Rough figures, taken from calculations and perturbed at random.

For a system consisting of a pair made of a missing gallium atom and a magnesium atom occupying a zinc lattice site (v_Ga–Mg_Zn) in monoclinic indium gallium zinc oxide (#10, ordered alloy structure) (remark: the host may rearrange around Mg_Zn–v_Ga(0); the host may rearrange around v_Ga(0); v_Ga can rearrange into a lower defect), the approximate HSE06 binding energy (positive if they attract) (Fermi level at mid-gap) is about -0.04 eV.
In this work, the hole barrier from the lower sheet into the upper for In2Se3-tet on GeSe (remark: this method failed a lab check: barrier for holes) at the approximate r2SCAN+rVV10 with HSE06 band edges level is 1.15 eV.
Entry for selenium replacing germanium or silicon at the interface between the Ge layer and the Si₀.₂₅Ge₀.₇₅(001) substrate (1.59 x 10^14 cm^-2) (remark: the alloy is an ordered stand-in): approximate r2SCAN segregation energy (from the interior of Ge) = -0.2 eV.
For a pair made of a missing boron atom and a nitrogen antisite on the boron site (v_B–N_B) in h-boron nitride (#194) (remark: N_B–v_B(+3) can rearrange into a lower defect; a lower state of N_B–v_B(+3) may be missing; N_B–v_B(+3) may not be converged; N_B(+2) may not be converged; v_B can rearrange into a lower defect), we find the approximate HSE06 binding energy (positive if they attract) (Fermi level at the valence band's top) to be about 3.91 eV.
We consider B in place of Ge or Si at the interface of Ge on Si0.25Ge0.75(001) (1.59×10¹⁴ per cm²) (remark: the alloy is an ordered stand-in), for which the approximate r2SCAN energy relative to the main interface site (in place of Si, in the second atomic layer of Si0.25Ge0.75) is 0.0 eV.
For a system consisting of diffusion of interstitial titanium in rutile germanium oxide (#136, doubly positive) (remark: At the highest saddle the closed shell isn't the lowest electronic state), the approximate r2SCAN upper bound on the migration barrier (in all three dimensions) is 2.9 eV.
Next is a substitutional Ge impurity (Al or Ga site) at the AlAs/GaAs(001) interface (1.56 x 10^14 cm^-2), where approximate HSE06 puts the segregation energy (from the interior of GaAs) at -0.03 eV.
Note on I4/mmm Mn₂Au (110)/R-3m KDyS₂ (0001) (remark: this method failed a lab check: work of separation): work of separation with approximate r2SCAN+rVV10 is 0.12 J/m².
The approximate HSE06 data give the metastable transition level below conduction band (0/-1) for a pair made of an oxygen atom occupying a nitrogen lattice site and a boron atom occupying a silicon lattice site (O_N–B_Si) in beta-trisilicon tetranitride as 0.02 eV.
